{"formula": "Co1 F6 In1 Na1", "sg": "No. 163", "xc": "ML-r2SCAN+U", "estimated logarithmic volume derivative of the minimum direct bandgap [eV]": 0.53}
{"formula": "Ag2 F3 Ru1", "sg": "No. 12", "xc": "ML-DFT (r2SCAN)", "spin polarization ratio at the Fermi level [%]": -57}